{"formula": "PbTi0.5Ge0.5O3/Ba0.5Pb0.5Hf0.25Ge0.75O3 heterojunction, pseudomorphic on SrHf0.25Ti0.75O3(001)", "xc": "an ML model of a dielectric-dependent hybrid with spin–orbit coupling", "remark": "this method failed a lab check", "conduction-band offset (Ba0.5Pb0.5Hf0.25Ge0.75O3 minus PbTi0.5Ge0.5O3) [eV]": -0.2}
{"formula": "MoN2 (molybdenum dinitride)", "sg": "P-6m2, #187", "xc": "ML-DFT-r2SCAN", "effective mass of a hole (m*h) [m_0]": 0.5}
{"formula": "Co5Y12Te", "sg": "Immm, #71", "xc": "ML-DFT-r2SCAN", "ρ(300 K) [μΩ·cm]": 179}
{"formula": "C10H16ClN2O4Sb", "sg": "P-1", "xc": "ML-r²SCAN+rVV10", "estimated band gap [eV]": 3.5}
{"formula": "SrMoO4(001) (I4_1/a) contacted by RuAl(110) (Pm-3m), lattice match 2", "xc": "ML-r²SCAN+rVV10 with HSE06 band edges", "remark": "this method failed a lab check", "n-type Schottky barrier [eV]": 0.9}
{"formula": "Ru3WSi2", "sg": "P4/mmm, #123", "xc": "ML-DFT-r2SCAN", "shear modulus G [GPa]": 143}
{"formula": "Mn2VF6", "sg": "P42/mnm", "xc": "ML-r²SCAN+U", "estimated band gap [eV]": 2.0}
{"formula": "SnAg2SrOS3", "sg": "P1, #1", "xc": "ML-r²SCAN+rVV10", "CBM effective mass [m_0]": 0.3}
{"formula": "PbAg2GeS4", "sg": "Ama2, #40", "xc": "ML-r²SCANh", "remark": "without LO-TO splitting", "ω_max(Γ) [cm-1]": 397}
{"formula": "ZrFeAsO6", "sg": "P4_2nm, #102", "xc": "ML-r²SCAN+U", "compression modulus [GPa]": 215}
{"formula": "AgTaO3/Ba0.5Sr0.5TiO3 on BaTiO3(001)", "xc": "an ML model of a dielectric-dependent hybrid with spin–orbit coupling", "remark": "this method failed a lab check", "valence-band offset (AgTaO3 minus Ba0.5Sr0.5TiO3) [eV]": 0.2}
{"formula": "R-3m NaInSe2(10-14) on F-43m AlAs(110)", "xc": "ML-r²SCAN+rVV10 with HSE06 band edges", "valence-band offset (NaInSe2 minus AlAs) [eV]": -1.1}
{"formula": "CsKTe", "sg": "Fddd", "xc": "ML-r²SCAN+rVV10, quasi-harmonic to first order", "mean linear thermal expansion coefficient at 300 K from r2SCAN [ppm/K]": 28}
{"formula": "Ga3Hf/amorphous ZrO2 gate stack, with 4.5 interfacial O atoms per nm²", "xc": "ML-DFT-r2SCAN", "remark": "a learned potential made the glass", "unrelaxed W_sep [J m⁻²]": 3.3}
{"formula": "Zn3Cd3In14Si7", "sg": "C2", "xc": "ML-DFT-r2SCAN", "shear modulus G [GPa]": 18}
{"formula": "Cu(100)/ML HfS2 contact", "xc": "ML-r²SCAN+rVV10", "unrelaxed work of adhesion [J m⁻²]": 1.1}
{"formula": "amorphous La69Ba18Bi7Ti6 oxide", "xc": "ML-DFT-r2SCAN", "remark": "a learned potential made the glass", "zero-frequency dielectric constant": 23}
{"formula": "P42/nmc HfO2(001) on P63/mmc MoSe2(0001)", "xc": "ML-r²SCAN+rVV10 with HSE06 band edges", "valence-band offset (HfO2 minus MoSe2) [eV]": -3.5}
{"formula": "MoHgPuCsBr12", "sg": "P2/c, #13", "xc": "ML-DFT-HSE06", "estimated band gap [eV]": 1.0}
{"formula": "(012)-oriented RuFe3B4 surface", "sg": "Pm, #6", "xc": "ML-RPBE", "Ead of O using RPBE [eV]": -0.5}
{"formula": "Ag2SO4 (silver sulfate)", "sg": "Fddd, #70", "case": "Sr at the Ag position, growth conditions giving the lowest defect formation energy", "xc": "ML-r²SCAN with HSE06 band edges", "remark": "further charges may be stable", "formation energy with the Fermi level at midgap [eV]": 1.3}
{"formula": "(111)-oriented Mo4OH2 surface", "sg": "Pbam, #55", "xc": "ML-DFT-r2SCAN", "WF [eV]": 4.2}
{"formula": "Cu3Au(111) on BaWO4(001) (scheelite structure)", "xc": "ML-r²SCAN+rVV10", "remark": "this method failed a lab check", "reversible work per unit area to separate the interface into two free surfaces [J m⁻²]": 0.5}
{"formula": "RaAg2S2", "sg": "I41/amd", "xc": "ML-DFT-r2SCAN", "r2SCAN-calculated ε_inf": 5.3}
{"formula": "amorphous Sb32Ge15Se53", "xc": "ML-r²SCAN+rVV10", "remark": "a learned potential made the glass", "Young's modulus (Y) [GPa]": 21}
{"formula": "Zr2PN", "sg": "P6_3/mmc, #194", "xc": "ML-DFT-r2SCAN", "estimated band gap [eV]": 0.0}
{"formula": "Ge(110)/Nb5Si3 interface", "xc": "ML-r²SCAN with HSE06 band edges", "remark": "this method failed a lab check", "n-type Schottky barrier [eV]": 0.5}
{"formula": "WOF4 (tungsten oxytetrafluoride)", "sg": "P1, #1", "xc": "ML-r²SCAN and r²SCAN+rVV10", "ε∞": 2.6}
{"formula": "TbMg4CoSb3Te11", "sg": "I-4", "xc": "ML-r²SCAN+rVV10, with HSE06's ε∞", "static dielectric constant": 26}
{"formula": "a-Si0.61La0.29Ti0.1O1.855", "xc": "ML-DFT-HSE06", "remark": "a learned potential made the glass", "estimated bandgap energy with band tails included [eV]": 5.0}
{"formula": "Bi2ZrPbO7", "sg": "P41", "xc": "ML-r²SCANh", "static dielectric constant": 39}
{"formula": "amorphous Y0.9Zr0.1O1.55 on Si3Ge", "xc": "ML-r²SCAN with hybrid band edges", "remark": "a learned potential made the glass; this method failed a lab check", "conduction band offset (Y0.9Zr0.1O1.55 relative to Si3Ge) [eV]": 1.8}